Estimated by a model fitted to DFT

formula  space group  case  method  remark  result
monoclinic O$_{2}$Zr  P2$_{1}$/c  nitrogen-on-oxygen substitution adjacent to a phosphorus-on-oxygen substitution  surrogate HSE06  shallow levels aren't counted  (0/+1) donor level above the valence band 3.07 eV
monoclinic HfO$_{2}$  -  aluminum-on-hafnium substitution adjacent to an interstitial chromium atom  ML-predicted HSE06  shallow levels aren't counted  (0/+1) donor level above the valence band 3.21 eV
4H-CSi  -  titanium-on-silicon substitution adjacent to the carbon self-interstitial  ML-HSE06  shallow levels aren't counted  (-1/0) acceptor level above the valence band 2.22 eV